monoclinic La2O3 (lanthanum(III) oxide) (P21/m)
functional: ML-r²SCAN+rVV10
electron DOS effective mass: 1.1 m_0

monoclinic ZnIn2Se2S2 (C2)
functional: ML-DFT-r2SCAN
electron DOS effective mass: 0.18 m_0

Fr3AlH6 (Fm-3m)
functional: ML-DFT-r2SCAN
electron DOS effective mass: 0.5 m_0

Re3Si4PtN4O4 (Pmc21)
functional: ML-DFT-r2SCAN
electron DOS effective mass: 3 m_0